1. orthorhombic ZrMn2Ru4Se4O8 (Pmn21, orthorhombic), temp. 300 K: ML-r2SCAN+U κph 5 W/mK
2. triclinic BaSrYNb2NO7 (P-1, triclinic), temp. 300 K: ML-DFT-r2SCAN κph 2.0 W/mK
3. rhombohedral CaMn(SO3)2 (R-3, rhombohedral), temp. 300 K: ML-r2SCAN+U κph 2.1 W/mK
4. trigonal ThTe2 (thorium ditelluride) (P-3m1, trigonal), temp. 300 K: ML-r2SCAN+rVV10 κph 5 W/mK
5. La3CrO7 (P212121), at 300 K: ML-r2SCAN+U κph 1.8 W/mK
6. orthorhombic Gd2TiO5, temp. 300 K: ML-DFT-r2SCAN κph 6 W/mK
7. In2CF2 (R-3m), at 300 K: ML-r2SCAN+rVV10 κph 6 W/mK
8. monoclinic LuMoO4F (P21/c, monoclinic), temp. 300 K: ML-DFT-r2SCAN κph 2.9 W/mK
9. Mg3CdS4 (C2), at 300 K: ML-DFT-r2SCAN κph 9 W/mK
10. hexagonal BaBeOTe (P63mc, hexagonal), temp. 300 K: ML-r2SCAN+rVV10 κph 6 W/mK
11. cubic Sr2YGaBr6 (Fm-3m, cubic), temp. 300 K: ML-r2SCAN+U κph 0.5 W/mK
12. CaBeCu2F8 (Cmmm), at 300 K: ML-r2SCAN+U κph 2.3 W/mK
13. monoclinic KYF4 (potassium yttrium tetrafluoride) (P21/m, monoclinic), temp. 300 K: ML-DFT-r2SCAN κph 2.7 W/mK
14. rhombohedral Al2IrIO6 (R3c, rhombohedral), temp. 300 K: ML-DFT-r2SCAN κph 14 W/mK
15. monoclinic Ga3Fe3MoOs3O19 (C2/m, monoclinic), temp. 300 K: ML-r2SCAN+U κph 9 W/mK
16. cubic Pr2O3 (praseodymium(III) oxide) (Ia-3, cubic), temp. 300 K: ML-DFT-r2SCAN κph 9 W/mK
17. triclinic Ba5Th2Mg6P10 (P1, triclinic), temp. 300 K: ML-r2SCAN+rVV10 κph 2.1 W/mK
18. trigonal Na2PtN2 (P-3m1, trigonal), temp. 300 K: ML-DFT-r2SCAN κph 17 W/mK
19. rhombohedral La6Ge4S17 (R3m, rhombohedral), temp. 300 K: ML-DFT-r2SCAN κph 0.6 W/mK
20. CuV2O4 (C2/c), at 300 K: ML-r2SCAN+U κph 4 W/mK
21. PrMn2O5 (Pbam), at 300 K: ML-r2SCAN+U κph 12 W/mK
22. Ag3TaTe2Se2 (Pna21), at 300 K: ML-r2SCAN+rVV10 κph 0.8 W/mK
23. Na3TlCo8Cl28 (P-1), at 300 K: ML-r2SCAN+U+rVV10 κph 0.5 W/mK
24. rhombohedral Rb2Mn3SnS3O6 (R32, rhombohedral), temp. 300 K: ML-r2SCAN+rVV10 κph 1.4 W/mK
25. rhombohedral BiSO3 (R3, rhombohedral), temp. 300 K: ML-DFT-r2SCAN κph 1.1 W/mK
26. monoclinic Y4SeS5 (C2/m, monoclinic), temp. 300 K: ML-r2SCAN+rVV10 κph 4 W/mK
27. Tutton's salt Cs2Fe(SO4)2·6H2O, temp. 300 K: ML-r2SCAN+U κph 0.8 W/mK
28. monoclinic Ca4PBr5 (P21/m, monoclinic), temp. 300 K: ML-r2SCAN+rVV10 κph 1.2 W/mK
29. trigonal Ba7SrTa32O88 (P312, trigonal), temp. 300 K: ML-DFT-r2SCAN κph 2.1 W/mK
30. rhombohedral CaMnF6 (R-3, rhombohedral), temp. 300 K: ML-r2SCAN+U κph 1.6 W/mK
31. rhombohedral CsZn2(BO3)F2 (cesium zinc borate fluoride) (R32, rhombohedral), temp. 300 K: ML-DFT-r2SCAN κph 1.3 W/mK
32. orthorhombic AlRhSe3 (Pnma, orthorhombic), temp. 300 K: ML-r2SCAN+rVV10 κph 15 W/mK